However they are worded, all statements below give machine-learned estimates of the named method's results, not calculations or measurements. Some random noise has been added.

The surrogate HSE06 prediction for the binding energy (positive means attraction) for neutral defects of the Mnᵢ–Mnᵢ complex in zinc-blende Si₀.₅Ge₀.₅ (ordered arrangement of the alloy atoms) is 1.4 eV.
The short answer is that the surrogate HSE06 interstitial trapping energy for interstitial Zn added to a monovacancy with three P substituted in its first shell in diamond cubic Si (Fd-3m) (remark: all defects neutral) is 4.8 eV.
System: the defect in diamond cubic Si (Fd-3m) made by adding one H atom in an interstitial position to a single C4V defect (remark: all defects neutral); functional: surrogate HSE06; stepwise interstitial binding energy: 3.4 eV.
The value we adopt for the surrogate HSE06 binding energy of the complex for neutral defects (energy cost of separating the pair) of Br on Ge's site next to Mg on Ge's site in diamond-cubic Ge (Fd-3m) is about 2.9 eV.
What does surrogate HSE06 give for the association energy (energy released on pairing) for neutral defects of As on Si's site next to interstitial Pt in diamond cubic Si (Fd-3m)? 0.1 eV.
When a vacancy decorated with two Bi on adjacent substitutional sites in diamond-cubic Ge (Fd-3m) after capturing the vanadium interstitial is treated with surrogate HSE06, the capture energy (drop in energy on adding one neutral interstitial to the neutral cluster) is 1.9 eV.
Checked the surrogate HSE06 binding energy (positive if they attract) (between neutral defects) for a nearest-neighbor Ga(Si)–Na(i) pair in zinc-blende GeSi (F-43m, alloy in an ordered configuration) and got about 1.5 eV.
In the case of the Cr_i defect attached to a monovacancy with three Se substituted in its first shell in diamond-cubic Ge (Fd$\bar{3}$m), the neutral-interstitial binding energy from surrogate HSE06 is 1.6 eV.
The surrogate HSE06 data give the binding energy (positive if they attract) (between neutral defects) for Co on Si's site next to interstitial H in zinc-blende SiGe (F-43m, an ordered alloy) as 2.0 eV.
According to surrogate HSE06, the pairing energy for neutral defects (positive if bound) for a nearest-neighbor P_Ge–Sr_Ge pair in zinc-blende SiGe (ordered alloy structure) equals 1.3 eV.
Turning to the defect in Si (silicon) made by adding an extra Cu atom between lattice sites to a vacancy whose nearest neighbours include three N, the surrogate HSE06 incremental binding energy (separate cluster and interstitial minus the combined complex, all neutral) amounts to 2.4 eV.
The binding energy of the complex for neutral defects (energy released on pairing) for S on a lattice site next to interstitial Cr in diamond cubic silicon, according to surrogate HSE06, is 0.78 eV.
Turning to a gallium–oxygen defect pair (Ga_Ge–O_i) in zinc blende Si0.5Ge0.5 (compositionally ordered alloy), the surrogate HSE06 pair binding energy for neutral defects (energy released on pairing) amounts to 0.19 eV.
Within the surrogate HSE06 approximation, the association energy for neutral pair from neutral constituents (> 0 is attractive) for the P–Co complex (P_Si–Co_i) in zinc-blende Si0.5Ge0.5 (F-43m, long-range-ordered alloy) takes the value 0.8 eV.
This section concerns tantalum on a lattice site next to a titanium interstitial in Ge, whose complex binding energy (positive means attraction) for neutral defects in surrogate HSE06 is about 1.47 eV.
In the case of a vacancy with one Zn and three Se on neighbouring lattice sites in diamond-cubic Ge (Fd-3m) (remark: all defects neutral), the total vacancy-dopant binding energy from surrogate HSE06 is 8.0 eV.
If surrogate HSE06 is used for the defect in diamond-cubic germanium (Fd-3m, #227) made by adding an interstitial Na atom to a vacancy decorated with one Bi on adjacent substitutional sites, the resulting sequential binding energy (energy with which the preformed neutral cluster holds one further neutral interstitial) is 1.9 eV.
Evaluating the attachment energy (one extra neutral interstitial joining a neutral cluster, positive if bound) for one Zn atom in an interstitial position trapped by the dopant-decorated vacancy Ga2V in Si-I with surrogate HSE06 gives 3.5 eV.
